Estimates for ideal, clean interfaces

Q: What does ML-r²SCAN+rVV10 give for P4132 Ta3Al2C(110) on Cmcm NiB(110)?
A: The work of separation (WoS) is 4.7 J/m^2.

Task: estimate the ML-r²SCAN+rVV10 result for Fm-3m Pb(110) on Im-3m Mo(110).
Answer: work of separation (WoS) 2.5 J/m^2

Task: estimate the ML-r²SCAN+rVV10 result for the cubic MgTe2(100)/tetragonal AgYTe2(001) interface.
Answer: work of separation (WoS) 0.7 J/m^2

Q: What does ML-r²SCAN+rVV10 give for Pm-3m YMg(111) on Fm-3m BaS(100) (remark: this method failed a lab check: work of separation)?
A: The work of separation (WoS) is 1.1 J/m^2.

Q: What does ML-r²SCAN+rVV10 give for the trirutile Bi2MgO6(110)/monoclinic MgV2O6(001) interface?
A: The work of separation (WoS) is 1 J/m^2.

Task: estimate the ML-r²SCAN+rVV10 result for the cubic YZn(111)/monoclinic TaAs2(10-1) interface.
Answer: work of separation (WoS) 2.6 J/m^2

Q: What does ML-r²SCAN+rVV10 give for the hexagonal Cd(10-10)/hexagonal K3Sb(10-10) interface (remark: this method failed a lab check: work of separation)?
A: The work of separation (WoS) is 0.5 J/m^2.

Q: What does ML-r²SCAN+rVV10 give for a Sr(001)/ZrO2(101) (tetragonal zirconia type) stack (remark: this method failed a lab check: a work of adhesion's change between two substrates)?
A: The interfacial cleavage energy is 0.8 J/m^2.

Q: What does ML-r²SCAN+rVV10 give for the bcc Ta(110)/rhombohedral KNdTe2(10-11) interface (remark: this method failed a lab check: work of separation)?
A: The work of separation (WoS) is 1.2 J/m^2.

Q: What does ML-r²SCAN+rVV10 give for P4/mbm Mo3B2(110) on P-3m1 BaMg2P2(10-11) (remark: this method failed a lab check: work of separation)?
A: The work of separation (WoS) is 2 J/m^2.

Task: estimate the ML-r²SCAN+rVV10 result for the hexagonal PdTe(0001)/orthorhombic TiSi(001) interface.
Answer: work of separation (WoS) 2.7 J/m^2

Q: What does ML-r²SCAN+rVV10 give for the tetragonal SrNb4O6(001)/rhombohedral Zr3O(0001) interface?
A: The work of separation (WoS) is 2.4 J/m^2.